Machine-learning estimates, not calculations

F-43m ScAuSn(110) with an I-42d ZnSnSb$_{2}$(110) overlayer by ML-predicted r2SCAN+rVV10 → interfacial work of separation 1.96 J m-2
R-3m Th$_{3}$N$_{4}$(0001) with a R-3m RbTmO$_{2}$(0001) overlayer by ML-predicted r2SCAN+rVV10 → interfacial work of separation 0.32 J m-2
Pmmn Cu$_{3}$Al(001) with a Fm-3m Ag(100) overlayer by ML-predicted r2SCAN+rVV10 → interfacial work of separation 2.2 J m-2
AgMg(110) on TiO2(110) (rutile structure) by ML-predicted r2SCAN+rVV10 (remark: this method failed a lab check: a work of adhesion's change between two substrates) → interfacial work of separation 1.62 J m-2
Pm-3m YZn(110) with a Fm-3m CoSi$_{2}$(110) overlayer by ML-predicted r2SCAN+rVV10 → interfacial work of separation 3.01 J m-2
Fm-3m ThSe(100) on P-421m BaS3(100) by ML-predicted r2SCAN+rVV10 (remark: this method failed a lab check: work of separation) → interfacial work of separation 2 J m-2
Pna2$_{1}$ BeSiN$_{2}$(010) with a Cmcm SrSn(010) overlayer by ML-predicted r2SCAN+rVV10 (remark: this method failed a lab check: work of separation) → interfacial work of separation 1.41 J m-2
P-31c Ti$_{3}$O(0001) with a Pm-3m TiRu(111) overlayer by ML-predicted r2SCAN+rVV10 → interfacial work of separation 5.02 J m-2
La(001)/YB$_{2}$(10−11) by ML-predicted r2SCAN+rVV10 (remark: this method has passed no lab check, and failed one on pairs that react) → interfacial work of separation 2.1 J m-2
Pm-3m YPd3(111) on Pm-3m TmAu(111) by ML-predicted r2SCAN+rVV10 → interfacial work of separation 2.8 J m-2
Fm-3m Cu(100) on Fddd TiGe2(010) by ML-predicted r2SCAN+rVV10 → interfacial work of separation 2.52 J m-2
Co(0001)/Pd$_{2}$Si(0001) by ML-predicted r2SCAN+rVV10 (remark: this method has passed no lab check, and failed one on pairs that react) → interfacial work of separation 3.33 J m-2
Fd-3m HfMo$_{2}$(111) with a Pm-3m LaMg(100) overlayer by ML-predicted r2SCAN+rVV10 → interfacial work of separation 3.01 J m-2
P4/nmm TmOI(001) with an Im-3m Nb(100) overlayer by ML-predicted r2SCAN+rVV10 (remark: this method failed a lab check: work of separation) → interfacial work of separation 0.86 J m-2
Fe(110)/Si-terminated W$_{5}$Si$_{3}$(110) by ML-predicted r2SCAN+rVV10 (remark: this method has passed no lab check, and failed one on pairs that react) → interfacial work of separation 4.36 J m-2
Fd-3m YIr$_{2}$(100) with a P6$_{3}$/mmc Ti(10-11) overlayer by ML-predicted r2SCAN+rVV10 → interfacial work of separation 4.92 J m-2